Every entry in this file is a machine-learned estimate of what the listed functional would return, not a calculated or measured result. Some random noise has been added.

For NiAl(110) on WB(112) with chlorine at a dose of 9.5e14 cm^-2 where the two meet (remark: this method has passed no lab check, and failed one on pairs that react), we find the ML-estimated r2SCAN+rVV10 work of separation to be 0.7 J m-2.
As for the Sb(0001)/Pd₂Si(112̄1) boundary decorated with a sheet density of 1.4e15 chlorine atoms per cm² (remark: not checked against measurements), the film-substrate work of separation (including relaxation, with the impurity remaining on the surface where it is more stable) with ML-estimated DFT (r2SCAN) comes out at about 1.0 J m-2.
Evaluating the relaxed film-substrate work of separation for B-terminated ScB₂(0001) coated with Sn(100), with 9.9e14 atoms/cm² of oxygen at the boundary (remark: this method has passed no lab check, and failed one on pairs that react) with ML-estimated r2SCAN+rVV10 gives 1.1 J m-2.
Note that the ML-estimated DFT (r2SCAN) relaxed separation work for an interface holding an amount of sulfur equivalent to 0.14 ML between Rh(111) and LiF(001) (remark: not checked against measurements) is 0.1 J m-2.
According to ML-estimated r2SCAN+rVV10, the relaxed film-substrate work of separation for AgMg(110) on N-terminated Ta₂N(112̄1) with 5.9 atoms of aluminum per square nanometre trapped beneath the film (remark: this method has passed no lab check, and failed one on pairs that react) equals about 1.86 J m-2.
When CuAu(101) on Ti-terminated TiB₂(0001) with chlorine impurities at 9.5e14 cm⁻² trapped beneath the film (remark: not checked against measurements) is treated with ML-estimated DFT (r2SCAN), the relaxed film-substrate work of separation is 0.16 J m-2.
The ML-estimated r2SCAN+rVV10 result for the work of adhesion (energy per area to part the interface into relaxed surfaces, leaving the impurity where the energy is lower) of Mo(110) on LaAlO₃(101̄0) with boron at a coverage of 0.95 ML where the two meet (remark: this method failed a lab check: a work of adhesion's change between two substrates) is 1.8 J m-2.
For the relaxed adhesion energy (work per area to split the interface, minimized over which surface keeps the impurity) of Sb(0001) bonded to MgTiO₃(101̄4) with carbon at 4.0 atoms per nm² in between (remark: not checked against measurements), ML-estimated DFT (r2SCAN) yields about 0.08 J m-2.
ML-estimated r2SCAN+rVV10 interfacial work of separation for the interface between Cr(110) and NbO(110) containing aluminum at 4.0 atoms per nm² (remark: this method has passed no lab check, and failed one on pairs that react): about 3.3 J m-2.
The ML-estimated DFT (r2SCAN) functional places the relaxed work of separation for Mo(110) on LaScO₃(001) with chlorine at a dose of 7.5e14 cm^-2 trapped beneath the film (remark: not checked against measurements) at 0.2 J m-2.
For CuAu(101)/Ti-terminated TiB₂(0001) with sulfur at 7.4 atoms per nm² between film and substrate (remark: not checked against measurements), the relaxed work of separation (cost per unit area of detaching the film, with the impurity on the more favourable face) at the ML-estimated DFT (r2SCAN) level of theory is 0.3 J m-2.
Within ML-estimated DFT (r2SCAN), the interfacial work of separation for the Tl(0001)/MoSi₂(101) junction incorporating boron at 3.2 atoms per nm² (remark: not checked against measurements) comes to about 1.1 J m-2.
For the relaxed work of adhesion of the Ni(001)/YF₃(111) junction incorporating 5.0e14 atoms/cm² of phosphorus (remark: this method failed a lab check: a work of adhesion's change between two substrates), ML-estimated r2SCAN+rVV10 yields 0.41 J m-2.
[ML-estimated r2SCAN+rVV10] The relaxed separation work for rutile-type TiO₂(110) coated with Ru(0001), with sulfur impurities at 2.6e14 cm⁻² at the boundary (remark: this method failed a lab check: a work of adhesion's change between two substrates) is about 0.77 J m-2.
Within ML-estimated r2SCAN+rVV10, the work of separation after relaxation for the Mg(0001)/W-terminated W₂B(001) interface with titanium impurities at 3.8e14 cm⁻² (remark: this method has passed no lab check, and failed one on pairs that react) comes to 2.5 J m-2.
Estimated interfacial work of separation (both surfaces relaxed, impurity retained by the one that binds it more strongly) for Cr(110) deposited over zirconium impurities at 3.5e14 cm⁻² on Y₂SiO₅(001) (remark: not checked against measurements) (ML-estimated DFT (r2SCAN)): 2.0 J m-2.
System: the Cr(110)/baddeleyite-type HfO₂(1̄11) boundary decorated with sulfur impurities at 2.3e14 cm⁻² (remark: this method failed a lab check: a work of adhesion's change between two substrates); functional: ML-estimated r2SCAN+rVV10; relaxed separation work (lower of the values for leaving the impurity on the film or on the substrate): 0.9 J m-2.
